Machine-learning estimates

With ML-r2SCAN+rVV10 with HSE06 band edges, we obtain for a Ta(110) coating on Sn-terminated SrSnO3(010) (orthorhombic perovskite structure) a barrier height Φ_Bn of 0.2 eV. Calculations on a Bi(0001) coating on ZrSiO4(101) (zircon structure) with ML-r2SCAN+rVV10 with HSE06 band edges yield a barrier height Φ_Bn of 3.5 eV. Calculations on an Ir(001) coating on MgTiO3(10−14) (ilmenite structure) with ML-r2SCAN+rVV10 with HSE06 band edges yield a barrier height Φ_Bn of 1.7 eV. With ML-r2SCAN+rVV10 with HSE06 band edges, we obtain for Pd(001) on YVO4(100) (zircon structure) a barrier height Φ_Bn of 0.7 eV. With ML-r2SCAN+rVV10 with HSE06 band edges, we obtain for a Cu3Au(111) coating on Al2O3(11−20) (corundum structure) a barrier height Φ_Bn of 3.4 eV. With ML-r2SCAN+rVV10 with HSE06 band edges, we obtain for a NiAl(110) coating on Ga2O3(100) (β-gallia structure) a barrier height Φ_Bn of 0.3 eV. With ML-r2SCAN+rVV10 with HSE06 band edges, we obtain for a CuAu(101) coating on Hf-terminated SrHfO3(010) (orthorhombic perovskite structure) a barrier height Φ_Bn of 2.8 eV. With ML-r2SCAN+rVV10 with HSE06 band edges, we obtain for a Hf(0001) coating on ZnGa2O4(001) (spinel structure) a barrier height Φ_Bn of 0.2 eV. With ML-r2SCAN+rVV10 with HSE06 band edges, we obtain for an Ir(001) coating on Si-terminated La2SiO5(010) (X1 oxyorthosilicate structure) a barrier height Φ_Bn of 2.9 eV. With ML-r2SCAN+rVV10 with HSE06 band edges, we obtain for Mo(110) on LaScO3(100) (orthorhombic perovskite structure) a barrier height Φ_Bn of 1.7 eV. Calculations on a Fe(110) coating on NaCl(001) (rock salt structure) with ML-r2SCAN+rVV10 with HSE06 band edges yield a barrier height Φ_Bn of 2.5 eV. Calculations on a RuAl(110) coating on Al2O3(0001) (corundum structure) with ML-r2SCAN+rVV10 with HSE06 band edges yield a barrier height Φ_Bn of 5.1 eV.